A fitted model's guesses for possibly hypothetical materials (not first-principles results).

## Ga(010) on PtSi(011) (MnP structure)
ML-r2SCAN+rVV10 results
remark: this method failed a lab check
work of separation: 2.07 J/m²

## Ca(001)/Ni2Si(210)
ML-r2SCAN+rVV10 results
remark: this method failed a lab check
work of separation: 2.32 J/m²

## RuAl(110)/O-terminated PdCoO2(0001)
ML-r2SCAN+rVV10 results
remark: this method failed a lab check
work of separation: 3.48 J/m²

## Cr(110)/SnO(001)
ML-r2SCAN+rVV10 results
remark: this method failed a lab check
work of separation: 1.60 J/m²